crystal	functional	remark	effective gate work function φm,eff [eV]
Fe3Tc electrode on a-SiO2	ML-r²SCAN	a learned potential made the glass; this method failed a lab check	4.24
Nb3La electrode on a-HfO2, interfacial oxygen 4.5 nm⁻²	ML-r²SCAN	a learned potential made the glass; this method failed a lab check	3.42
Bi3Ni electrode on a-HfSiO4	ML-r²SCAN	a learned potential made the glass; this method failed a lab check	4.45
Lu3Pd on amorphous HfO2 with 7 O/nm² between them	ML-r²SCAN	a learned potential made the glass; this method failed a lab check	3.34
crystalline IrMo electrode on a-Al2O3	ML-r²SCAN	a learned potential made the glass; this method failed a lab check	4.77
Hf3Y electrode on a-Al2O3	ML-r²SCAN	a learned potential made the glass; this method failed a lab check	3.48
WTl on amorphous ZrO2	ML-r²SCAN	a learned potential made the glass; this method failed a lab check	4.06
crystalline Mo3AlN4 on amorphous HfO2	ML-r²SCAN	a learned potential made the glass; this method failed a lab check	3.79
crystalline AlNbN2 on amorphous HfO2	ML-r²SCAN	a learned potential made the glass; this method failed a lab check	3.93
largely disordered Co electrode on a-HfO2, interfacial oxygen 7 nm⁻²	ML-r²SCAN	a learned potential made the glass; this method failed a lab check	5.37
TaZn on amorphous SiO2	ML-r²SCAN	a learned potential made the glass; this method failed a lab check	4.03
InNb on amorphous Al2O3	ML-r²SCAN	a learned potential made the glass; this method failed a lab check	4.13
largely disordered La electrode on a-Al2O3	ML-r²SCAN	a learned potential made the glass; this method failed a lab check	3.36
crystalline V3ZrN4 electrode on a-ZrO2	ML-r²SCAN	a learned potential made the glass; this method failed a lab check	3.66
Re3Fe electrode on a-ZrO2	ML-r²SCAN	a learned potential made the glass; this method failed a lab check	4.28
crystalline Mo3RuN4 electrode on a-ZrO2	ML-r²SCAN	a learned potential made the glass; this method failed a lab check	4.02